Provenance: each value below was estimated by a machine-learned model emulating the named method, and none was calculated or measured. Some random noise has been added.

For Sn(100) on Si3N4(0001) (β-silicon nitride structure) with C impurities at 8.7e14 cm⁻² where the two meet (remark: this method failed its lab check), we find the ML-predicted r2SCAN+rVV10 relaxed film-substrate work of separation to be about 0.15 J/m2.
For reference, the ML-predicted r2SCAN+rVV10 film-substrate work of separation (including relaxation, with the impurity remaining on the surface where it is more stable) for Cu(111) in contact with Sr-ended cubic perovskite-type SrMoO3(001) across an interface containing an amount of S equivalent to 0.20 ML (remark: this method has passed no lab check, and failed one on pairs that react) is 1.4 J/m².
Method: ML-predicted r2SCAN+rVV10; property: relaxed separation work; structure: Sn(100)/ZnAl2O4(001) (spinel structure) with an amount of H equivalent to 0.21 ML between film and substrate (remark: this method failed a lab check: a work of adhesion's change between two substrates); value: 0.4 J/m2.
In this work, the work of separation after relaxation for an overlayer of Ag(111) on B-ended CuAl2-type W2B(001) with 9.7 atoms of Mg per square nanometre at the buried interface (remark: not checked against measurements) at the ML-predicted r2SCAN level is 2.2 J/m².
In the ML-predicted r2SCAN description of TiN(001)/α-MoB-type MoB(112) with F at 0.44 monolayer coverage between film and substrate (remark: not checked against measurements), the relaxed work of separation (impurity left on the energetically preferred surface) is 0.4 J/m2.
The entry for the Ru(0001)/O-ended PdCoO2(0001) (delafossite structure) boundary decorated with 6.3e14 Cl atoms per square centimetre (remark: this method has passed no lab check, and failed one on pairs that react) records the ML-predicted r2SCAN+rVV10 relaxed separation energy per unit area as 0.5 J/m2.
Within the ML-predicted r2SCAN approximation, the relaxed film-substrate work of separation for the NiAl(110)/ZrC(001) (rock salt structure) boundary decorated with 4.5 Cl atoms per square nanometre (remark: not checked against measurements) takes the value about 0.2 J/m2.
The value we adopt for the ML-predicted r2SCAN+rVV10 work of separation (relaxed separated slabs minus the joined interface, per unit area, with the impurity on its preferred side) of Pt(111)/Pt-ended delafossite-type PtCoO2(0001) with 3/4 ML of H between film and substrate (remark: this method has passed no lab check, and failed one on pairs that react) is 2.5 J/m².
Property: relaxed separation work (lower of the values for leaving the impurity on the film or on the substrate); system: a layer of Pt(111) on a substrate of monoclinic tungsten trioxide-type WO3(010) with 5.4 Cl atoms per square nanometre sandwiched between them (remark: this method failed a lab check: a work of adhesion's change between two substrates); ML-predicted r2SCAN+rVV10 value: 0.4 J/m2.
For the relaxed work of separation (impurity left on the energetically preferred surface) for the Pd(001)-on-TaN-ended TaN(10-11) (tungsten carbide structure) interface carrying O at a coverage of 1 ML (remark: this method has passed no lab check, and failed one on pairs that react), the ML-predicted r2SCAN+rVV10 value is 0.8 J/m2.
In the case of an overlayer of Ce(111) on C54-type TiSi2(111) with Zr at 11.9 atoms per nm² at the buried interface (remark: not checked against measurements), the relaxed work of separation (impurity left on the energetically preferred surface) from ML-predicted r2SCAN is about 2.3 J/m².
